Crystal; Space group; System; Functional; Remark; Transition level above valence band (0/-1) [eV]
tetragonal K2Na4Be2O5; P42/mnm; N-on-O substitution; ML-r2SCAN with HSE06 band edges; further charges may be stable; 3.26
triclinic PtAs3P2; P1; missing P atom; ML-r2SCAN with HSE06 band edges; further charges may be stable; 0.27
rhombohedral LiMgCr3VO8; R3m; N-on-O substitution; ML-HSE; further charges may be stable; 1.26
Na3Sn2ClF6; R-3c; Sb on Sn's site; ML-r2SCAN with HSE06 band edges; further charges may be stable; 3.32
monoclinic Mg5ZnSb4; Pm; Nb-on-Sb substitution; ML-r2SCAN+rVV10 with HSE06 band edges; further charges may be stable; 0.25
tetragonal Sr2NbBi5I2O11; P4mm; W-on-Nb substitution; ML-DD-RSH-CAM; further charges may be stable; 2.62
orthorhombic BeGeN2; Pna21; B-on-N substitution; ML-r2SCAN with HSE06 band edges; further charges may be stable; 2.53
tetragonal LiBH4; P42/nmc; Ca-on-Li substitution; ML-HSE; further charges may be stable; 7.36
rhombohedral TlDyS2; R-3m; missing Tl atom; ML-r2SCAN+rVV10 with HSE06 band edges; "further charges may be stable; 4f levels left out"; 0.00
cubic TiNiSn; F-43m; vanadium-on-Sn substitution; ML-HSE; further charges may be stable; 0.21
monoclinic Cu2SiSe3; Cc; Al-on-Si substitution; ML-DD-RSH-CAM; further charges may be stable; 0.14
rock-salt AlN; -; Si-on-Al substitution; ML-HSE; further charges may be stable; 5.27
rhombohedral MoSe2; R3m; Ta-on-Mo substitution; ML-HSE; further charges may be stable; 0.08
orthorhombic Sr3WN4; Pmn21; Cr-on-W substitution; ML-HSE; further charges may be stable; 2.22
triclinic GaSe2; P1; I-on-Se substitution; ML-r2SCAN+rVV10 with HSE06 band edges; further charges may be stable; 1.08
monoclinic RbBS3; P21/c; interstitial H; ML-r2SCAN with HSE06 band edges; further charges may be stable; 1.27
monoclinic HfO2; P21/c; Gd-on-Hf substitution; ML-r2SCAN with HSE06 band edges; "further charges may be stable; 4f levels left out"; 0.68
DyPdBi; F-43m; Pb on Bi's site; ML-r2SCAN with HSE06 band edges; "further charges may be stable; 4f levels left out"; 0.01
monoclinic LaGeN2; C2/c; N interstitial; ML-HSE; further charges may be stable; 1.20
rhombohedral Co2Ge3Se3; R-3; missing Se atom; ML-DD-RSH-CAM; further charges may be stable; 0.65
orthorhombic CdZn4Te4Se; Imm2; N-on-Se substitution; ML-HSE; further charges may be stable; 0.03
YRhTiO5; Pbam; Ti on Y's site; ML-r2SCAN with HSE06 band edges; further charges may be stable; 2.81
monoclinic TiSnO3; P21/m; vanadium-on-Ti substitution; ML-r2SCAN+rVV10 with HSE06 band edges; further charges may be stable; 1.93
LiBiSe2; I-4m2; Li on Bi's site; ML-r2SCAN with HSE06 band edges; further charges may be stable; 0.05